Predictions of a model fitted to DFT for possibly hypothetical materials (not calculations).

With ML-r2SCAN+rVV10, we obtain for 1L-Sb₂Te₃ contacted by zirconium silicon telluride a Wad (unrelaxed) of 0.28 J m-2.
With ML-r2SCAN+rVV10, we obtain for 1L-PbI₂ contacted by indium(001) a Wad (unrelaxed) of 0.24 J m-2.
With ML-r2SCAN+rVV10, we obtain for 1L-α-In₂Se₃ (octahedral indium down) contacted by silver(110) a Wad (unrelaxed) of 0.91 J m-2.
With ML-r2SCAN+rVV10, we obtain for 1L-MoSSe (S side down) contacted by niobium disulfide a Wad (unrelaxed) of 0.34 J m-2.
With ML-r2SCAN+rVV10, we obtain for 1L-GeSe contacted by vanadium(110) a Wad (unrelaxed) of 4.86 J m-2.
With ML-r2SCAN+rVV10, we obtain for 1L-PtSe₂ contacted by vanadium diselenide a Wad (unrelaxed) of 0.30 J m-2.
With ML-r2SCAN+rVV10, we obtain for 1L-Bi₂Se₃ contacted by vanadium ditelluride a Wad (unrelaxed) of 0.26 J m-2.
With ML-r2SCAN+rVV10, we obtain for 1L-GaTe contacted by iridium ditelluride a Wad (unrelaxed) of 0.27 J m-2.